At the ML model of a learned potential level, a-Ga-Te-As (33 at.% Te and 23 at.% As, balance Ga) shows a density ρ of 5.05 g/cc.
At the ML model of a learned potential level, a-As-Te-Ge-Se (22 at.% Te, 9 at.% Ge and 6 at.% Se, balance As) shows a density ρ of 4.89 g/cc.
According to an ML model of a learned potential, a-Si34.4Al2.6O43.5N19.5 has a density ρ of 2.56 g/cc.
At the ML model of a learned potential level, a-Si-Sc-Mg-O (cation ratio Si:Sc:Mg = 75:13:12) shows a density ρ of 2.42 g/cc.
According to an ML model of a learned potential, a-S-Sb-As (29 at.% Sb and 15 at.% As, balance S) has a density ρ of 3.82 g/cc.
According to an ML model of a learned potential, a-Sc34.3La7.5O48.8N9.3 has a density ρ of 4.39 g/cc.
At the ML model of a learned potential level, amorphous As40Se60 shows a density ρ of 4.23 g/cc.
According to an ML model of a learned potential, amorphous Si20Sb12Se68 has a density ρ of 3.82 g/cc.
According to an ML model of a learned potential, a-Si-La-Ta-O (cation ratio Si:La:Ta = 51:31:18) has a density ρ of 4.64 g/cc.
At the ML model of a learned potential level, a-Al22.3Si17.3Y1.6O35.3N23.5 shows a density ρ of 2.99 g/cc.
At the ML model of a learned potential level, a-La-Si-Sc-Ti-O (cation ratio La:Si:Sc:Ti = 51:38:7:4) shows a density ρ of 4.77 g/cc.
According to an ML model of a learned potential, amorphous Sb12Te88 has a density ρ of 6.03 g/cc.
At the ML model of a learned potential level, a-Si18.9Mg10.6Ta8.3O47.8N14.3 shows a density ρ of 4.12 g/cc.
At the ML model of a learned potential level, a-Al-Si-Mg-O (cation ratio Al:Si:Mg = 46:30:24) shows a density ρ of 2.67 g/cc.
At the ML model of a learned potential level, a-Y16.2Si13.1La10.3O49.6N10.9 shows a density ρ of 4.85 g/cc.
According to an ML model of a learned potential, a-Ge16.4Mg13.2Ta10.4O36N24 has a density ρ of 5.22 g/cc.
At the ML model of a learned potential level, amorphous S97Ta3 oxide shows a density ρ of 3.05 g/cc.
According to an ML model of a learned potential, a-S-Te-As-Ga (24 at.% Te, 22 at.% As and 14 at.% Ga, balance S) has a density ρ of 4.13 g/cc.
According to an ML model of a learned potential, a-Te7Se3 has a density ρ of 5.46 g/cc.
According to an ML model of a learned potential, a-Te-Sb-Se-Si (20 at.% Sb, 19 at.% Se and 5 at.% Si, balance Te) has a density ρ of 5.46 g/cc.
At the ML model of a learned potential level, a-Sb-S (36 at.% S, balance Sb) shows a density ρ of 5.10 g/cc.
According to an ML model of a learned potential, amorphous Si89Al4Y4Sr3 oxide has a density ρ of 2.36 g/cc.
At the ML model of a learned potential level, amorphous Si89Ta11 oxynitride with 5% N shows a density ρ of 2.80 g/cc.
According to an ML model of a learned potential, a-Se-Si-Sb-S (17 at.% Si, 17 at.% Sb and 16 at.% S, balance Se) has a density ρ of 3.74 g/cc.